formula & space group & system & functional & result \\
\hline
ZrNiBa2S5 & Cmc21, No. 36 & - & ML-r2SCAN+rVV10 & effective mass (holes) 1.7 m_0 \\
Cd2HgZnS4 & I-42m & - & ML-r²SCAN & effective mass (holes) 0.8 m_0 \\
C7H3Cl2NO & P-1, No. 2 & - & ML-r2SCAN+rVV10 & effective mass (holes) 5 m_0 \\
C3H5N3O4S & P-1, No. 2 & - & ML-r2SCAN+rVV10 & effective mass (holes) 8 m_0 \\
MnCa2Te2Se6 & C2/m, No. 12 & - & ML-r2SCAN+rVV10 & effective mass (holes) 0.6 m_0 \\
Sr2RbKAs2 & P4mm, No. 99 & - & ML-r2SCAN+rVV10 & effective mass (holes) 2.2 m_0 \\
EuAl2O7B2 & R32, No. 155 & - & ML-r²SCAN & effective mass (holes) 48 m_0 \\
PdK2Br4Cl2 & I4/mmm, No. 139 & - & ML-r2SCAN+rVV10 & effective mass (holes) 1.1 m_0 \\
Mg3Ca2SrRb6As2P4 & P-1, No. 2 & - & ML-r2SCAN+rVV10 & effective mass (holes) 2.5 m_0 \\
TaCu3S4 & P-43m, No. 215 & carriers: holes & ML-HSE06 with spin-orbit coupling where it matters, averaged at 300 K, over all directions & direction-averaged hole mass from HSE06 1.0 m_0 \\
Ba6SeS5 & C2/m & - & ML-r2SCAN+rVV10 & effective mass (holes) 1.0 m_0 \\
RuInCa4Ba3O11 & P-1, No. 2 & - & ML-r²SCAN & effective mass (holes) 9 m_0 \\
BiAt2H & Pnma & - & ML-r2SCAN+rVV10 & effective mass (holes) 0.9 m_0 \\
Sn2GeBr6 & P-31m & - & ML-r2SCAN+rVV10 & effective mass (holes) 1.0 m_0 \\
K3TlNbO3F3 & Amm2 & - & ML-r2SCAN+rVV10 & effective mass (holes) 1.2 m_0 \\
AgPrPo3As6O23 & P4/mmm, No. 123 & - & ML-r²SCAN & effective mass (holes) 10 m_0 \\
Pb3PdSr3BaO12 & R-3c, No. 167 & - & ML-r²SCAN & effective mass (holes) 1.8 m_0 \\
Cu2Cr2Ge4As4S21 & P1, No. 1 & - & ML-r2SCAN+rVV10 & effective mass (holes) 5 m_0 \\
Ra3BaTe4O12 & P21/c, No. 14 & - & ML-r²SCAN & effective mass (holes) 4 m_0 \\
UAgSmO5 & Cc, No. 9 & - & ML-r²SCAN & effective mass (holes) 5 m_0 \\
MgB4O7 & Pmn21, No. 31 & - & ML-r²SCAN & effective mass (holes) 4 m_0 \\
YbLaCl6 & C2 & - & ML-r2SCAN+rVV10 & effective mass (holes) 4 m_0 \\
BaCaMg2Si2 & P212121 & - & ML-r²SCAN & effective mass (holes) 0.5 m_0 \\
MoSc2Ca3O9 & C2/m, No. 12 & - & ML-r²SCAN & effective mass (holes) 2.7 m_0 \\